Task: estimate the ML-PBEsol+U result for monoclinic TlEuAsS₄ [Pm].
Answer: electronic permittivity 7.0

Task: estimate the ML-r2SCAN result for trigonal Sr₇Al₄Sb₄PbO₂₀ [P3̄1m].
Answer: electronic permittivity 4.1

Q: What does ML-r²SCANh give for CsMgBeAl7V2O18 [R3m]?
A: The electronic permittivity is 2.8.

Q: What does ML-r2SCAN give for monoclinic C₆H₅O₄N₃ [P2₁/c]?
A: The electronic permittivity is 3.1.

Task: estimate the ML-HSE06 result for orthorhombic La₂O₃ [Fdd2].
Answer: electronic permittivity 3.9

Task: estimate the ML-HSE06 result for tetragonal NiSi₃P₄ [I4̄2m].
Answer: electronic permittivity 14

Q: What does ML-r2SCAN give for K2NaAs3O9 [R3]?
A: The electronic permittivity by r2SCAN is 2.5.

Q: What does ML-r2SCAN give for trigonal K₂RbSn₆Cl₁₈F₉ [P3̄c1]?
A: The electronic permittivity by r2SCAN is 2.5.

Q: What does ML-HSE06 give for tetragonal NaLiNd₂W₄O₁₆ [I4̄]?
A: The electronic permittivity is 3.6.

Task: estimate the ML-r2SCAN result for Ba7Ca3Ta2O15 [P-3m1].
Answer: electronic permittivity 3.9

Q: What does ML-r2SCAN give for tetragonal Mg₃BeMn₁₂Te₁₆ [I4̄m2]?
A: The electronic permittivity by r2SCAN is 6.4.

Task: estimate the ML-HSE06 result for orthorhombic Ag₂(NTe₃)Cl [Pnma].
Answer: electronic permittivity 7.7

Task: estimate the ML-HSE06 result for trigonal RbInUBr₆ [P3̄1c].
Answer: electronic permittivity 3.2

Task: estimate the ML-r2SCAN result for monoclinic Li₂HgSiSe₂S₂ [C2].
Answer: electronic permittivity by r2SCAN 5.4

Task: estimate the ML-r²SCAN+U and HSE06 result for tetragonal Mn₂ZrO₄ [P4₃22].
Answer: electronic permittivity 4.0

Q: What does ML-HSE06 give for hexagonal CaAgP [P6₃/mmc]?
A: The electronic permittivity is 11.

Q: What does ML-HSE06 give for cubic KSrH₃ [Pm3̄m]?
A: The electronic permittivity is 2.9.

Q: What does ML-r²SCAN and r²SCAN+rVV10 give for orthorhombic Cs₂HfS₃ [Cmcm]?
A: The electronic permittivity is 4.1.

Q: What does ML-r2SCAN give for monoclinic BaYAgO₃ [P2₁/m]?
A: The electronic permittivity is 4.1.

Q: What does ML-HSE06 give for K2CuSb2O7 [P-421m]?
A: The electronic permittivity is 3.1.

Q: What does ML-HSE06 give for cubic Mo₃SeF₂₄ [Fm3̄m]?
A: The electronic permittivity is 2.0.

Task: estimate the ML-r2SCAN result for monoclinic BaS₂F₁₀ [P2/c].
Answer: electronic permittivity by r2SCAN 2.3

Q: What does ML-r2SCAN give for orthorhombic CaSc₂O₄ [Pnma]?
A: The electronic permittivity is 4.2.

Task: estimate the ML-r2SCAN result for La2Ir3O9 [P63/m].
Answer: electronic permittivity by r2SCAN 10

Task: estimate the ML-HSE06 result for monoclinic CuCrF₅ [C2/c].
Answer: electronic permittivity 2.5

Task: estimate the ML-HSE06 result for cubic Mg₃AsF₃ [Pm3̄m].
Answer: electronic permittivity 3.7

Q: What does ML-r2SCAN give for triclinic Ag₂InAlSe₂S₂ [P1]?
A: The electronic permittivity is 6.2.

Task: estimate the ML-HSE06 result for monoclinic Ta₂₉AsN₅₀ [Cm].
Answer: electronic permittivity 8

Task: estimate the ML-HSE06 result for rhombohedral Gd₃YIn₂F₁₈ [R3].
Answer: electronic permittivity 2.2

Task: estimate the ML-r²SCAN+U and HSE06 result for orthorhombic ZnNiTcO₄ [C222₁].
Answer: electronic permittivity 5.2

Task: estimate the ML-HSE06 result for Cd2TeSe [P-4].
Answer: electronic permittivity 6.7

Task: estimate the ML-r²SCAN and HSE06 result for triclinic Pb₈OsO₆ [P1̄].
Answer: electronic permittivity 8